Estimates from a network trained on simulations

Calculations on Pt$_{5}$Mg$_{2}$Li (I4/mmm) with ML-r²SCAN yield a free-carrier plasma frequency of 5.29 eV.

Calculations on Ni$_{6}$Pr$_{3}$Si$_{2}$ (I4/m) with ML-r²SCAN yield a free-carrier plasma frequency of 2.32 eV.

Calculations on RuMo$_{2}$Si (Immm) with ML-r²SCAN yield a free-carrier plasma frequency of 5.28 eV.

With ML-r²SCAN, we obtain for Ca$_{2}$LaAl$_{6}$Si$_{3}$Pt$_{3}$ (F$\bar{4}$3m) a free-carrier plasma frequency of 2.90 eV.